Rough figures, taken from calculations and perturbed at random

* 4H-SiC in P63mc, Be on Si's site next to P on C's site: approximate HSE06 binding energy (EF at the VBM, > 0 is attractive) 1.43 eV
* zinc-blende ZnS, sulfur–zinc divacancy: approximate HSE06 (remark: the host may rearrange around v_S–v_Zn(+2)) binding energy (V(S)^{+2} + V(Zn)^{0} ⇌ (V(S)-V(Zn))^{+2}, > 0 is attractive) 0.91 eV
* zinc-blende GaAs in F-43m, cubic, Ga antisite on the As site adjacent to Mg substituting for Ga: approximate HSE06 acceptor ionization energy (0/−1) -0.05 eV
* 2H-WS2, Mo substituting for W adjacent to a S vacancy: approximate HSE06 binding energy (neutral defects, > 0 is attractive) 0.23 eV